Estimates for ideal, clean interfaces

Compound  Functional  Remark  Work of separation [J/m²]
tetragonal NbAs (001)/orthorhombic BaSiO$_{3}$ (001)  ML-r2SCAN+rVV10  this method failed a lab check: work of separation  0.97
P63/mmc Hf(0001) on Pm-3m ErMg(111)  ML-r2SCAN+rVV10  -  2.79
cubic Pd$_{3}$Sn (100)/hexagonal MoN (10$\bar{1}$0)  ML-r2SCAN+rVV10  -  3.43
rhombohedral Bi$_{3}$Se$_{4}$ (0001)/orthorhombic BaSiO$_{3}$ (001)  ML-r2SCAN+rVV10  this method failed a lab check: work of separation  0.23
orthorhombic Nb$_{2}$C (100)/bcc Cr (100)  ML-r2SCAN+rVV10  -  3.45
cubic Rb$_{2}$Te (110)/tetragonal HfO$_{2}$ (001)  ML-r2SCAN+rVV10  -  0.51
rhombohedral Bi (01$\bar{1}$2)/hexagonal HfB$_{2}$ (10$\bar{1}$1)  ML-r2SCAN+rVV10  -  1.76
PbFCl-type BaHCl (101)/tetragonal TlInTe$_{2}$ (110)  ML-r2SCAN+rVV10  -  0.45
Pmmn Ag3Sn(001) on I41/amd Sn(110)  ML-r2SCAN+rVV10  -  1.23
tetragonal Ta$_{2}$Se (001)/tetragonal Nb$_{21}$S$_{8}$ (100)  ML-r2SCAN+rVV10  -  1.59
trigonal SiO$_{2}$ (01$\bar{1}$1)/rock-salt NaH (100)  ML-r2SCAN+rVV10  -  1.98
P63/mmc Ta4AlC3(0001) on C2/c SrAl4O7(110)  ML-r2SCAN+rVV10  this method failed a lab check: work of separation  1.85
cubic TiC (100)/half-Heusler HoNiSb (110)  ML-r2SCAN+rVV10  this method failed a lab check: work of separation  1.93
Fm-3m Al(100) on P42/mnm SnO2(100)  ML-r2SCAN+rVV10  this method failed a lab check: work of separation  2.67
Fd-3m LaNi2(111) on Cmcm ZrSi(010)  ML-r2SCAN+rVV10  -  2.36
cubic PdCu$_{3}$ (100)/trigonal PtS$_{2}$ (0001)  ML-r2SCAN+rVV10  this method failed a lab check: work of separation  1.58